Machine-learning estimates, not calculations

We ran surrogate r2SCAN+rVV10 on Nb3B4(101) on a Pt(110) substrate and found that its work of separation is 5.42 J/m². When ScGe2(021) on a Ti5Si3(10-11) substrate is calculated with surrogate r2SCAN+rVV10, the work of separation is 2.93 J/m². When Pm-3m BaMoO3(110) on Fm-3m TbAs(100) is calculated with surrogate r2SCAN+rVV10, the work of separation is 1.18 J/m². We ran surrogate r2SCAN+rVV10 on Mo5Ge3(101) on a NbIr(101) substrate and found that its work of separation is 4.31 J/m². We ran surrogate r2SCAN+rVV10 on BaMoO3(110) on a Ta5Ge3(110) substrate and found that its work of separation is 2.63 J/m². We ran surrogate r2SCAN+rVV10 on Na(110) on a VRh3(100) substrate and found that its work of separation is 1.53 J/m². When Ru(0001) on a CaGeN2(101) substrate is calculated with surrogate r2SCAN+rVV10 (remark: this method failed a lab check: work of separation), the work of separation is 2.33 J/m². When ThSe(100) on a ZnGa2O4(100) substrate is calculated with surrogate r2SCAN+rVV10 (remark: this method failed a lab check: work of separation), the work of separation is 3.02 J/m². We ran surrogate r2SCAN+rVV10 on cubic La(110) on a NaInSe2(01-12) substrate (remark: this method failed a lab check: work of separation) and found that its work of separation is 2.46 J/m². We ran surrogate r2SCAN+rVV10 on Si(111) on a Ca4P2O(001) substrate and found that its work of separation is 1.36 J/m². When Fm-3m TbAs(100) on Pnma LaYO3(100) is calculated with surrogate r2SCAN+rVV10 (remark: this method failed a lab check: work of separation), the work of separation is 0.99 J/m². We ran surrogate r2SCAN+rVV10 on Fm-3m Ni(111) on P42/mnm TiO2(110) (remark: this method failed a lab check: work of separation) and found that its work of separation is 1.27 J/m². We ran surrogate r2SCAN+rVV10 on Fm-3m CoSi2(111) on Pmn21 Cu3PSe4(010) (remark: this method failed a lab check: work of separation) and found that its work of separation is 1.41 J/m². When R-3m Ti5Al2C3(0001) on P63/mmc Zr2N2S(0001) is calculated with surrogate r2SCAN+rVV10 (remark: this method failed a lab check: work of separation), the work of separation is 3.48 J/m². We ran surrogate r2SCAN+rVV10 on I4/mmm TiH2(112) on Cmcm Nb2B3(010) and found that its work of separation is 3.89 J/m². We ran surrogate r2SCAN+rVV10 on CuAlS2(110) on a RbCaF3(110) substrate and found that its work of separation is 1 J/m². When Li(110) on ZrC(001) (rock salt structure) is calculated with surrogate r2SCAN+rVV10 (remark: this method has passed no lab check, and failed one on pairs that react), the work of separation is 1.6 J/m². We ran surrogate r2SCAN+rVV10 on Na(110) on a Th(110) substrate and found that its work of separation is 0.89 J/m². When SrTiO3(110) on a Zn2SnO4(101) [spinel (111)] substrate is calculated with surrogate r2SCAN+rVV10, the work of separation is 1.46 J/m². We ran surrogate r2SCAN+rVV10 on I4/mmm TiGa3(001) on Fm-3m ScB12(100) and found that its work of separation is 3.78 J/m². We ran surrogate r2SCAN+rVV10 on Fm-3m BaO(100) on C2/m Sc2Si2O7(110) and found that its work of separation is 0.98 J/m². When PtCoO2(0001) on an YOF(01-12) substrate is calculated with surrogate r2SCAN+rVV10 (remark: this method failed a lab check: work of separation), the work of separation is 1.95 J/m². We ran surrogate r2SCAN+rVV10 on PbBrF(001) on a SnO(001) substrate and found that its work of separation is 0.21 J/m². We ran surrogate r2SCAN+rVV10 on P4/nmm InBi(001) on Pnma IrGe(101) and found that its work of separation is 1.2 J/m².